InSr in Cmcm, orthorhombic by ML-DFT-r2SCAN → optical dielectric constant (real part, 633 nm) -4.6
Dy3Cr2Cu9Ni6Rh in P6/mmm by ML-DFT-r2SCAN → optical dielectric constant (real part, 633 nm) -6.6
Au12PtAl8La in P-6m2, hexagonal by ML-DFT-r2SCAN → optical dielectric constant (real part, 633 nm) -10.7
Sn2AlSc2 in Immm, orthorhombic by ML-DFT-r2SCAN → optical dielectric constant (real part, 633 nm) 2.2